Estimates, from a fitted model

Columns: ML-estimated band gap E_g [eV]; ML-estimated linear coefficient of thermal expansion [ppm/K]; ML-estimated elastic modulus E [GPa]; ML-estimated thermal conductivity [W m⁻¹ K⁻¹]; ML-estimated bulk modulus K [GPa]
Li2Zn(SnSe3)2 = 1.9 12.2 39.4 1.7 29
Ce0.96Nd0.04O2 = 3.2 11.4 218 10 200
Co2O3 = 1.5 8.1 295 17 240
Cs1.9K0.1Ge2Br3Cl3 = 2.8 30.4 18.1 0.46 13
pyrochlore Nd2Tc2O7 = 1.2 8.3 202 3.4 170
Bi6N7 = 0.58 13.4 93 7.2 62
La2(CO2)3 [#12] = 4.6 14.3 81 2.9 78
Rb9In13S24 = 3.0 19.5 33.7 1.4 24
Li0.84Zn0.1Ge1.9Ga0.16N3 = 3.7 6.3 212 15 140
MgRu1.6Sb0.4O6 = 0.44 6.5 202 7.2 170
RbGd2AsS7 = 2.5 17.7 44.8 0.9 34
Cu0.2068Li0.0132Bi2Se3 = 0.65 15.0 43.5 0.64 40
MgBi4Se7 = 0.51 14.8 53 0.79 47
Ca2.9Sr0.1Fe2O5Cl2 = 2.1 14.0 105 5.1 90
TiIr4Se4O12 = 2.1 7.1 117 3.1 90
CeTl2P2O7 = 2.9 13.4 66 1.5 53
KSbTe2 = 0.50 25.5 33.5 0.80 24
In0.17Ga0.83As = 1.2 6.3 102 10 70
RbInO2 = 3.6 13.3 126 4.2 100
Ba0.02Be0.98IrS3 = 1.5 8.1 136 8 100
ZnAg2P2S6 = 2.6 13.8 42.4 0.71 35
AsOs0.32Ru0.68S = 1.1 7.4 257 10 150
Rb2Mn0.9Cu0.1F4 [#139] = 4.4 21.6 47.2 1.5 42
Cd0.53Zn0.47SnCu2S4 = 1.4 9.2 71 2.8 68
Nd2In0.198Bi0.132SbS5 = 1.6 13.3 69 0.77 57
Mn5TlBr11 = 4.0 23.5 23.2 0.8 20
Sm3Ag0.82Sn0.9Ge0.1S7 = 2.3 10.9 79 0.9 65
CrGe2 = 0.36 17.8 206 3.9 120
La2SiTeO4 = 2.8 9.8 114 3.0 100
AgHg2InTe2.8S1.2 = 0.48 6.7 38.3 0.47 43
Al0.02In0.98As0.99P0.01 = 0.47 5.1 71 11 59
Y3Ge5N9O = 3.3 5.0 208 6.0 150